These calculated values have been blurred a little, so none is exact.

The approximate HSE06 value of the relative solute energy in bulk Si0.5Ge0.5 (solute in bulk Si taken as zero) for an interfacial Pb_Ge or Pb_Si defect in the Si0.5Ge0.5/Si(001) heterostructure (1.69×10¹⁴ atoms/cm²) (remark: the alloy is an ordered stand-in) is about -0.05 eV.
In the approximate r²SCAN description of S_Ge or S_Si at the Ge/Si0.25Ge0.75(001) heterointerface (1.59×10¹⁴ atoms/cm²) (remark: the alloy is an ordered stand-in), the partition energy ΔE (in Ge − in Si0.25Ge0.75) is about 0.2 eV.
In the case of Al- or Ga-site Cd at the AlAs-on-GaAs(001) interface (1.56×10¹⁴ atoms/cm²), the ΔE for solute transfer (bulk GaAs → bulk AlAs) from approximate r²SCAN is 0.22 eV.
Approximate HSE06 | substitutional Se on Ge or Si sites at the Ge/Si(111) interface (1.95×10¹⁴ atoms/cm²) | transfer energy from bulk Si to bulk Ge | about 0.07 eV
For reference, the approximate HSE06 ΔE for solute transfer (bulk In0.5Ga0.5P → bulk In0.5Al0.5P) for magnesium incorporated on aluminum, gallium or indium sites at the interface between In0.5Al0.5P and the In0.5Ga0.5P(001) substrate (1.55×10¹⁴ atoms/cm²) is 0.08 eV.
The ΔE for solute transfer (bulk GaN → bulk AlN) for the O-on-N substitutional defect at the interface of AlN on (0001)-oriented GaN (2.85×10¹⁴ atoms/cm²), according to approximate HSE06, is 0.5 eV.
The approximate r²SCAN prediction for the ΔE for solute transfer (bulk InP → bulk In0.5Al0.5As) of Al- or In-site Si at the In0.5Al0.5As-on-InP(001) interface (1.43×10¹⁴ atoms/cm²) is about 0.19 eV.
Evaluating the ΔE for solute transfer (bulk In0.5Ga0.5P → bulk In0.5Al0.5P) for F as an interstitial at the interface of In0.5Al0.5P on In0.5Ga0.5P(001) (1.55×10¹⁴ per cm²) with approximate HSE06 gives -0.50 eV.
The transfer energy from bulk Si to bulk Ge obtained with approximate r²SCAN for substitutional Se on Ge or Si sites at the Ge/Si(111) interface (1.95×10¹⁴ atoms/cm²) is about 0.2 eV.
Going by approximate HSE06, the ΔE for solute transfer (bulk InP → bulk In0.5Ga0.5As) for Cu as an interstitial at the interface of In0.5Ga0.5As on InP(001) (1.43×10¹⁴ per cm²) should be -0.2 eV.
Using approximate r²SCAN, we find that the relative solute energy in bulk Si0.75Ge0.25 (solute in bulk Si taken as zero) for an interfacial Be_Ge or Be_Si defect in the Si0.75Ge0.25/Si(001) heterostructure (1.69×10¹⁴ atoms/cm²) (remark: the alloy is an ordered stand-in) is -0.3 eV.
